Values estimated by a neural network for possibly hypothetical materials:

an ML model of a learned potential run on a-As40Ga9Se48Si3 finished: density = 4.33 g/cm³
an ML model of a learned potential run on amorphous Sr-Si-La-O (cation ratio Sr:Si:La = 72:22:6) finished: density = 4.22 g/cm³
an ML model of a learned potential run on a-Ga7S61Sb10Si22 finished: density = 2.43 g/cm³
an ML model of a learned potential run on amorphous Si53Sc30Mg17 oxynitride with 40% N finished: density = 3.10 g/cm³
an ML model of a learned potential run on amorphous Sb36Si7Ge16Te24Se17 finished: density = 5.26 g/cm³
an ML model of a learned potential run on amorphous Al58As24Mg18 oxide finished: density = 3.20 g/cm³
an ML model of a learned potential run on a-Sb14Te86 finished: density = 6.05 g/cm³
an ML model of a learned potential run on a-Si0.7Al0.27Ti0.03OxNy (N/(N+O) = 0.36) finished: density = 2.71 g/cm³
an ML model of a learned potential run on a-As20Ge14Se55Si11 finished: density = 3.88 g/cm³
an ML model of a learned potential run on amorphous Sb46Al39Ti15 oxynitride with 34% N finished: density = 4.52 g/cm³
an ML model of a learned potential run on a-Ti0.53Ge0.47O2 finished: density = 3.80 g/cm³
an ML model of a learned potential run on amorphous Si51Sc45Ti4 oxynitride with 36% N finished: density = 3.24 g/cm³
an ML model of a learned potential run on amorphous As15Te69Se16 finished: density = 5.45 g/cm³
an ML model of a learned potential run on a-Al0.46Sc0.27Ta0.27O1.77 finished: density = 4.92 g/cm³
an ML model of a learned potential run on a-Si0.5La0.41Ti0.09O1.795 finished: density = 4.23 g/cm³
an ML model of a learned potential run on a-Ga34S42Se24 finished: density = 3.64 g/cm³